Task: estimate the ML-r2SCAN result for Dy4Er4NbCu2 (space group R3m).
Answer: σ<sub>abs</sub>/V for a small spherical nanoparticle in water at λ = 700–1350 nm 5.2 μm²/μm³

Task: estimate the ML-r2SCAN result for SrPt<sub>3</sub>Si<sub>2</sub> (space group P6/mmm).
Answer: σ<sub>abs</sub>/V for a small spherical nanoparticle in water at λ = 700–1350 nm 4.7 μm²/μm³

Q: What does ML-r2SCAN give for Sc<sub>5</sub>Sn<sub>3</sub>Si (space group P6<sub>3</sub>/mcm)?
A: The σ<sub>abs</sub>/V for a small spherical nanoparticle in water at λ = 700–1350 nm is 5.3 μm²/μm³.

Q: What does ML-r2SCAN give for Ba<sub>5</sub>Zn<sub>2</sub>In<sub>3</sub>Ir<sub>2</sub> (space group Imma)?
A: The σ<sub>abs</sub>/V for a small spherical nanoparticle in water at λ = 700–1350 nm is 6.9 μm²/μm³.